Crystal  Space group  Case  Functional  Frequency below which heat is carried (50%) [cm-1]
triclinic CaSi₂O₅  P1̄, no. 2  at 300 K  ML-r2SCAN  91
tetragonal Sr₄SnO₅  I4, no. 79  at 300 K  ML-r²SCAN+rVV10  46.7
trigonal CaNbSbO₆  P3̄1c, no. 163  at 300 K  ML-r2SCAN  66.6
monoclinic KCr₃S₅  C2/m, no. 12  at 300 K  ML-r2SCAN  84.9
orthorhombic Sr₁₆Ti₁₆O₄₇S  Fmm2, no. 42  at 300 K  ML-r2SCAN  98
monoclinic Ba₄Zn₄SeS₇  Cm, no. 8  at 300 K  ML-r2SCAN  33.2
MgPtSc2O6  R-3  at 300 K  ML-r2SCAN  72.7
orthorhombic Ba₂MgSn₂O₇  P2₁2₁2₁, no. 19  at 300 K  ML-r2SCAN  42.8
cubic MgAl₄S₇  P4̄3m, no. 215  at 300 K  ML-r²SCAN+rVV10  64.0
trigonal SrCa₆Mg₃Ag₄P₈  P3̄m1, no. 164  at 300 K  ML-r²SCAN+rVV10  50.7
monoclinic BaW₂TeO₉  P2₁, no. 4  at 300 K  ML-r2SCAN  39.8
monoclinic Ca₄TiV₂In₂O₁₄  Pc, no. 7  at 300 K  ML-r2SCAN  60.1
monoclinic GeBr₂F₁₀  P2₁/c, no. 14  at 300 K  ML-r2SCAN  34.8
monoclinic LaTm₃Sc₄O₁₂  Pm, no. 6  at 300 K  ML-r2SCAN  50.0
orthorhombic K₃BiSe₄  Pnma, no. 62  at 300 K  ML-r2SCAN  21.8
tetragonal BiPdAsO₆  P4/m, no. 83  at 300 K  ML-r2SCAN  61.3
RbV3O8  P1  at 300 K  ML-r2SCAN  59.2
Cd4SeS3  R3m  at 300 K  ML-r2SCAN  32.4
orthorhombic CaZr₂O₅  Pbam, no. 55  at 300 K  ML-r2SCAN  76.7
monoclinic Ca₂DyNbO₆  P2₁/c, no. 14  at 300 K  ML-r2SCAN  61.6
SrLu(SO3)2  C2/c  at 300 K  ML-r2SCAN  44.1
orthorhombic CuCaPtO₄  Imma, no. 74  at 300 K  ML-r2SCAN  59.9
monoclinic CsGa₇Si₂₇Sb₁₀  C2, no. 5  at 300 K  ML-r2SCAN  45.0
CsYSiS4  P212121  at 300 K  ML-r²SCAN+rVV10  39.6